Neural-network predictions

With ML-r2SCAN, we obtain for a neutral scandium vacancy in Rh4ScSi2 (Pnnm, orthorhombic) (Sc-rich conditions) a formation energy without structural relaxation of 4.39 eV.
With ML-r2SCAN, we obtain for Sc4SbAsS2 (P2/m) a largest principal plasma frequency of 4.16 eV.
With ML-r2SCAN, we obtain for beta-copper diarsenate an elastic stiffness constant C66 of 30.2 GPa.
Calculations on Cu2P2O7 (P-1) with ML-PBEsol+U yield a highest infrared-active longitudinal optical mode frequency of 1243 cm^-1.
Calculations on Ti4MoC4N (P63/mmc) with ML-r2SCAN yield a log-log slope of magnetic moment versus volume of 4.30.
With ML-r2SCAN+U, we obtain for Cr3CaLa4S12 (P-1, triclinic) an elastic stiffness constant C66 of 37.2 GPa.
Calculations on Ag2AuTi (P4mm, tetragonal) with ML-r2SCAN yield an RMS Fermi velocity of 5.69 ×10⁵ m/s.
Calculations on YLaGe2 (Pmn21, orthorhombic) with ML-r2SCAN yield an interband ε2 at 2 eV of 14.5.
With ML-r2SCAN+rVV10, we obtain for BiSnLa8Ba4S17 (Pmma, orthorhombic) a K of 56 GPa.
With ML-r2SCAN, we obtain for AuRh8 (I4/mmm, tetragonal) an interband ε2 at 5 eV of 4.03.
With ML-PBEsol, we obtain for FeTi4C3 (P63/mmc, hexagonal) a volume per atom of 11.1 Å³/atom.
Calculations on GaPd2Sc2 (Immm, orthorhombic) with ML-r2SCAN yield a K of 113 GPa.
Calculations on melt-quenched amorphous C–H (94 at.% C and 6 at.% H, density 1.812 g/cm³) with ML-r2SCAN+rVV10 (remark: a learned potential made the glass) yield a bond length (mean) of 1.451 Å.
With ML-r2SCAN+rVV10 and r2SCAN, we obtain for BaAl2PbSe6 (P1) a largest piezoelectric energy harvesting (PEH) figure of merit of 3.73 GPa.
With ML-r2SCAN, we obtain for Y3SiS2 (P-3m1, trigonal) a ρ0 × λ of 23.2 ×10⁻¹⁶ Ω m².
Calculations on NiMo3 (P-6m2, hexagonal) with ML-r2SCAN yield an elastic stiffness constant C11 of 436 GPa.